Estimates, from a fitted model

Columns: ML-estimated average atomic volume [Å³]; ML-estimated Debye temperature θ_D [K]; ML-estimated melting temperature T_m [kelvins]
Rh₄FeInZn₂₂Tb: 15.12, 322, 1200
AuC₂ClH₈O₄S₂: 12.19, 212, 410
In₂Na₃K₃Cl₁₂: 27.4, 200, 800
Tb0.7Ca0.3MnO3: 11.24, 511, 2000
AgPtF6: 13.42, 193, 650
SiRhTe₆: 28.7, 179, 960
BiYRuBrO4 (P4/mmm): 15.91, 275, 1400
HoN₀.₉₅O₀.₀₅: 14.21, 475, 3000